Surrogate-model predictions

We ran estimated r2SCAN+rVV10 on the Mo5Ge3(110)/NiSi(001) interface and found that its work of separation is 3.49 J/m². When the KMgF3(110)/Ge(110) interface is calculated with estimated r2SCAN+rVV10, the work of separation is 0.7 J/m². We ran estimated r2SCAN+rVV10 on Cmcm HfSi2(001) on P63/mmc Tb(0001) and found that its work of separation is 3.2 J/m². We ran estimated r2SCAN+rVV10 on the FeNi3(111)/Cu3Al(100) interface and found that its work of separation is 4.34 J/m². When the FeB(001)/NiS(11-20) interface is calculated with estimated r2SCAN+rVV10, the work of separation is 2.32 J/m². We ran estimated r2SCAN+rVV10 on the TiSi(210)/BaHCl(001) interface (remark: this method failed a lab check: work of separation) and found that its work of separation is 0.48 J/m². When the Cu2SnTe3(121)/Te2SO7(010) interface is calculated with estimated r2SCAN+rVV10 (remark: this method failed a lab check: work of separation), the work of separation is 0.18 J/m². When the δ-NbN(100)/AlSb(110) interface is calculated with estimated r2SCAN+rVV10 (remark: this method failed a lab check: work of separation), the work of separation is 0.96 J/m². When the LaSn3(110)/ZnO2H2(001) interface is calculated with estimated r2SCAN+rVV10 (remark: this method failed a lab check: work of separation), the work of separation is 1.18 J/m². When the NdSb(100)/TiAlN2(001) [rock salt (100)] interface is calculated with estimated r2SCAN+rVV10, the work of separation is 1.27 J/m². We ran estimated r2SCAN+rVV10 on Na(110) on BN(110) (zinc blende structure) (remark: this method failed its lab check) and found that its work of separation is 1.15 J/m². We ran estimated r2SCAN+rVV10 on the YbHg(111)/Pd(100) interface and found that its work of separation is 3.38 J/m².